In0.5625Ga0.4375As/In0.9375Al0.0625P on InP(001) by ML-HSE06+SOC (remark: this method failed a lab check) → valence band lineup (In0.5625Ga0.4375As measured from In0.9375Al0.0625P) 0.47 eV
AlxGa1−xAs (x = 0.75)/In0.625Al0.1875Ga0.1875As0.1875P0.8125 heterojunction, coherently strained to (001)-oriented AlAs0.75P0.25 by ML-HSE06+SOC (remark: this method failed a lab check) → valence band lineup (Al0.75Ga0.25As measured from In0.625Al0.1875Ga0.1875As0.1875P0.8125) -0.02 eV